Estimates from a network trained on simulations for known or invented materials:

## Nd$_{2}$OSe$_{2}$ in P4/nmm, Nd vacancy diffusion, ion charge: 3, path: the easiest
ML-HSE06 on a learned potential's paths results
barrier height for migration: 1.63 eV

## Mg(0001)/ML SnSe contact
ML-r²SCAN+rVV10 results
unrelaxed work of adhesion: 0.66 J/m^2